Learned estimates of DFT results for possibly hypothetical materials:

Crystal & Space group & System & Theory & Remark & Result \\
\hline
TiZn$_{3}$–Si(001) interface & - & - & ML-r2SCAN & - & interface energy 0.66 J/m² \\
PtSe2 & R-3m & neutral Se vacancy, Se-rich & ML-r2SCAN+rVV10 & - & formation energy 2.13 eV \\
Ra2NbH6 & Fm-3m & (111) surface & ML-r2SCAN & - & surface energy 0.39 J/m2 \\
La25Mg2ZnCo9Au6 & Cmcm & - & ML-PBEsol with spin–orbit coupling & - & phonon-limited resistivity at 300 K 227 μΩ cm \\
NaScZrO4 & Pnma & - & ML-r2SCAN & - & mean lattice thermal conductivity with one isotope of each element at 300 K by the Boltzmann equation in r2SCAN 4.6 W/(m K) \\
Sc$_{3}$Ga & Imma & - & ML-r2SCAN & - & predicted band gap 0.00 eV \\
Cr12P9Ir8N6 & R-3m & - & ML-r2SCAN+rVV10 & - & formation energy -0.59 eV/atom \\
amorphous As59S41 & - & - & ML-r2SCAN with HSE06's shift & a learned potential made the glass; this method failed a lab check & predicted Tauc gap 1.55 eV \\
HgZnSe2 & I-42d & Hg vacancy, in the growth that favours it most & ML-r2SCAN+rVV10 with HSE06 band edges & further charges may be stable & formation energy with Fermi level in mid gap 1.31 eV \\
Pr$_{6}$P$_{5}$(010) & C2/m & - & ML-r2SCAN+rVV10 & - & work function 3.18 eV \\
SrCd$_{2}$GeS$_{4}$(10$\bar{1}$1) & P3$_{2}$21 & from the bulk band edges & ML-r2SCAN & - & ionization energy 5.12 eV \\
Rb$_{2}$Sn(IO$_{3}$)$_{6}$ & R$\bar{3}$ & neutral O vacancy, in the oxygen-rich limit & ML-r2SCAN & - & formation energy 1.55 eV \\
a-ZrO$_{2}$/crystalline Ni$_{3}$MoN$_{4}$ interface & - & - & ML-r2SCAN & a learned potential made the glass; this method failed a lab check & effective work function 4.20 eV \\
C$_{11}$H$_{16}$BrN & P2$_{1}$ & - & ML-r2SCAN+rVV10 & - & mean electron effective mass 5.2 m_e \\
ScZr$_{3}$Ru$_{4}$ & R$\bar{3}$m & neutral Zr vacancy, in the zirconium-rich limit & ML-r2SCAN & - & formation energy 4.65 eV \\
Ba4CdSi4H6 & C2/c & - & ML-r2SCAN & - & hole mass 1.18 m_e \\